* Al₄NiRu₆Pt₄Rh (P4/mmm, tetragonal): ML-r2SCAN interband part of Im ε(ω) at a photon energy of 0.5 eV 90
* Al8V5Ir15Rh4 (P21/m): ML-r2SCAN interband part of Im ε(ω) at a photon energy of 0.5 eV 58
* ScPd₆Sn (P4/mmm, tetragonal): ML-r2SCAN interband part of Im ε(ω) at a photon energy of 0.5 eV 23
* TbRh₆SiAs₃ (P6̄m2, hexagonal): ML-r2SCAN interband part of Im ε(ω) at a photon energy of 0.5 eV 42
* ZrPt₂Mn (P4/mmm, tetragonal): ML-r2SCAN interband part of Im ε(ω) at a photon energy of 0.5 eV 25
* Nb₅Al₈Zn₄FeCu₂ (P4/nmm, tetragonal): ML-r2SCAN interband part of Im ε(ω) at a photon energy of 0.5 eV 48
* PbLa₃Er₃Se₈ (R3̄m, rhombohedral): ML-r²SCAN+rVV10 interband part of Im ε(ω) at a photon energy of 0.5 eV 8
* Sr₂Cu₃V₅ (Ibam, orthorhombic): ML-r2SCAN interband part of Im ε(ω) at a photon energy of 0.5 eV 60
* La2Rh4PtSb3 (P-4m2): ML-r2SCAN interband part of Im ε(ω) at a photon energy of 0.5 eV 55
* SrMgBe₉In₆Ni₃ (Pmmm, orthorhombic): ML-r2SCAN interband part of Im ε(ω) at a photon energy of 0.5 eV 51
* BaCa₄Ge₂ (P2/m, monoclinic): ML-r2SCAN interband part of Im ε(ω) at a photon energy of 0.5 eV 12
* SrInGe3 (I4mm): ML-r2SCAN interband part of Im ε(ω) at a photon energy of 0.5 eV 29
* Ti24Si7GeTe4C28 (Pm-3m): ML-r2SCAN interband part of Im ε(ω) at a photon energy of 0.5 eV 34
* Ca₂ZrAg₂ (P4/mbm, tetragonal): ML-r2SCAN interband part of Im ε(ω) at a photon energy of 0.5 eV 64
* Sr₂RhB₂ (C2/m, monoclinic): ML-r2SCAN interband part of Im ε(ω) at a photon energy of 0.5 eV 28
* Y₈TiO₄N₃ (R3̄m, rhombohedral): ML-r2SCAN interband part of Im ε(ω) at a photon energy of 0.5 eV 45
* Zr₆SnAl (Pm3̄, cubic): ML-r2SCAN interband part of Im ε(ω) at a photon energy of 0.5 eV 89
* Ca₂GaBr (P2₁/m, monoclinic): ML-r²SCAN+rVV10 interband part of Im ε(ω) at a photon energy of 0.5 eV 7
* SmOs₉Si₄ (I4/mcm, tetragonal): ML-r2SCAN interband part of Im ε(ω) at a photon energy of 0.5 eV 83
* VNi₆Si (I4/mmm, tetragonal): ML-r2SCAN interband part of Im ε(ω) at a photon energy of 0.5 eV 66
* Y₅Ti₂In₃Fe₁₀O₅ (R3, rhombohedral): ML-r2SCAN interband part of Im ε(ω) at a photon energy of 0.5 eV 40
* Sc₂LiSe (P2, monoclinic): ML-r2SCAN interband part of Im ε(ω) at a photon energy of 0.5 eV 41
* Mg6Pd5Sb (Immm): ML-r2SCAN interband part of Im ε(ω) at a photon energy of 0.5 eV 102
* TiNbMo4 (Cmmm): ML-r2SCAN interband part of Im ε(ω) at a photon energy of 0.5 eV 57